# Neural-network predictions for materials that may not exist (not simulated directly)

HfZrO₄(001) (P1̄) [baddeleyite (001)] deposited on FeSe₂(010) (Pnnm) | ML-r²SCAN+rVV10 (remark: this method failed a lab check) | W_sep 0.95 J/m²
BaF₂(110) (Fm3̄m) deposited on GaAs(100) (F4̄3m) | ML-r²SCAN+rVV10 (remark: this method failed a lab check) | W_sep 0.58 J/m²
Ti₃AlC(100) (Pm3̄m) deposited on SnO₂(110) (P4₂/mnm), fit 2 | ML-r²SCAN+rVV10 (remark: this method failed a lab check) | W_sep 2.96 J/m²
Fm-3m TbTe(100) on Pnma LaYO3(100) | ML-r²SCAN+rVV10 (remark: this method failed a lab check) | W_sep 1.03 J/m²
I4/m Ba2CaWO6(110) on F-43m BeSe(100) | ML-r²SCAN+rVV10 (remark: this method failed a lab check) | W_sep 1.60 J/m²
ScN(100) (Fm3̄m) deposited on Nb₃Se₄(101̄0) (P6₃/m) | ML-r²SCAN+rVV10 (remark: this method failed a lab check) | W_sep 1.20 J/m²
P63mc ZnO(0001)A on Cmc21 WP2(010) | ML-r²SCAN+rVV10 (remark: this method failed a lab check) | W_sep 1.92 J/m²
Ti₃AlC(100) (Pm3̄m) deposited on BeP₂(111̄) (C2/c) | ML-r²SCAN+rVV10 (remark: this method failed a lab check) | W_sep 2.46 J/m²
ZnSb₂O₆(100) (P4₂/mnm) deposited on NaHF₂(112̄0) (R3̄m) | ML-r²SCAN+rVV10 (remark: this method failed a lab check) | W_sep 0.81 J/m²
KErTe₂(101̄4) (R3̄m) deposited on RbLuSe₂(101̄4) (R3̄m) | ML-r²SCAN+rVV10 (remark: this method failed a lab check) | W_sep 0.71 J/m²
Imm2 Cu2GeTe3(101) on I4/mmm Sr2ZnN2(001), fit 2 | ML-r²SCAN+rVV10 (remark: this method failed a lab check) | W_sep 0.96 J/m²
ZrS₃(001) (P2₁/m) deposited on BaAgSb(112̄0) (P6₃/mmc) | ML-r²SCAN+rVV10 (remark: this method failed a lab check) | W_sep 0.59 J/m²